A fitted model's guesses (not first-principles results).

formula, space group, theory, result
(111)-oriented B2 NdCd surface, -, ML-r2SCAN meta-GGA, vacuum work function 3.06 eV
GdHCl2, P4mm, ML-r2SCAN+rVV10, effective hole mass 1.86 m_e